Approximate values from a learned model for real and hypothetical materials.

## BaRh2O4 in Fd-3m, (111) surface
ML-r2SCAN meta-GGA results
γ_surf: 1.1 J/m²

## orthorhombic YScGe in Pnma, (010) slab
ML-r2SCAN meta-GGA results
γ_surf: 1.3 J/m²

## orthorhombic V3IrAl in P212121, (001) slab
ML-r2SCAN meta-GGA results
γ_surf: 2.6 J/m²

## cubic NaCo4Sb12 in Im-3, (110) slab
ML-r2SCAN meta-GGA results
γ_surf: 0.8 J/m²

## C16H20FNO2 in P1, (01-2) surface
ML-r²SCAN+rVV10 results
γ_surf: 0.1 J/m²

## HgCu5O6 in C2/m, (131) surface
ML-r2SCAN meta-GGA results
γ_surf: 0.8 J/m²

## tetragonal RbNbO3 (rubidium niobate) in P42/m, (110) slab
ML-r2SCAN meta-GGA results
γ_surf: 0.4 J/m²

## rhombohedral ordered Hf0.25Zr0.75Nb2 in R3m, (10-11) slab
ML-r2SCAN meta-GGA results
γ_surf: 2.1 J/m²

## tetragonal LaAg2Al2 in P4/nmm, (111) slab
ML-r2SCAN meta-GGA results
γ_surf: 1.2 J/m²

## DyAgO2 in R-3m, (0001) surface
ML-r2SCAN meta-GGA results
γ_surf: 1.1 J/m²

## ZrLi7 in Fm-3m, (111) surface
ML-r2SCAN meta-GGA results
γ_surf: 0.6 J/m²

## orthorhombic NaPO2F2 in Pnma, (101) slab
ML-GGA-PBEsol results
γ_surf: 0.1 J/m²